Q: What does ML-r2SCAN+rVV10 give for the neutral arsenic vacancy (VAs) in ordered GaAs<sub>0.25</sub>P<sub>0.75</sub> (No. 13) (As-rich conditions)?
A: The change of net moment is 1.0 μB.

Task: estimate the ML-DFT-r2SCAN result for a neutral Pt vacancy in Y3Pt5Se (P4/nmm) (Pt-rich).
Answer: change of net moment 0.0 μB

Task: estimate the ML-DFT-r2SCAN result for the neutral plutonium vacancy (VPu) in Pu<sub>4</sub>In<sub>2</sub>N (No. 141) (Pu-rich conditions).
Answer: change of net moment 2.5 μB

Task: estimate the ML-r2SCAN+rVV10 result for the neutral scandium vacancy (VSc) in Sc<sub>5</sub>Ge<sub>2</sub>Y<sub>2</sub> (No. 64) (Sc-rich conditions).
Answer: change of net moment -1.6 μB

Task: estimate the ML-DFT-r2SCAN result for the neutral oxygen vacancy (VO) in lanthanum yttriate (No. 62) (O-rich conditions).
Answer: change of net moment 0.0 μB

Task: estimate the ML-r2SCAN+U result for a neutral O vacancy in BaNi3CoO8 (R-3m) (O-rich).
Answer: change of net moment 0.7 μB

Task: estimate the ML-r2SCAN+rVV10 result for a neutral Hf vacancy in HfSe2 (P-3m1) (Hf-rich).
Answer: change of net moment 0.0 μB

Task: estimate the ML-DFT-r2SCAN result for the neutral platinum vacancy (VPt) in Sc<sub>2</sub>Ti<sub>4</sub>In<sub>3</sub>Pt<sub>3</sub> (No. 42) (Pt-rich conditions).
Answer: change of net moment 0.0 μB

Q: What does ML-DFT-r2SCAN give for the neutral palladium vacancy (VPd) in LaPd<sub>2</sub>Ni (No. 62) (Pd-rich conditions)?
A: The change of net moment is 0.0 μB.

Q: What does ML-DFT-r2SCAN give for the neutral manganese vacancy (VMn) in YMnC<sub>2</sub> (No. 38) (Mn-rich conditions)?
A: The change of net moment is -0.1 μB.

Q: What does ML-DFT-r2SCAN give for the neutral oxygen vacancy (VO) in Ra<sub>5</sub>Si<sub>8</sub>O<sub>21</sub> (No. 15) (O-rich conditions)?
A: The change of net moment is 0.0 μB.

Q: What does ML-DFT-r2SCAN give for a neutral Ge vacancy in Mo6Fe6Ge (Fd-3m) (Ge-rich)?
A: The change of net moment is -0.2 μB.